Properties predicted by machine learning for known or invented materials

When Cd (0001)/Sr-terminated orthorhombic perovskite-type SrSnO₃ (010) is calculated with ML-r2SCAN+rVV10 (remark: this method failed a lab check), the W_sep is 0.64 J/m².

We ran ML-r2SCAN+rVV10 on NiAl(110) on SrSnO3(001) (orthorhombic perovskite structure) (remark: this method failed a lab check) and found that its W_sep is 2.04 J/m².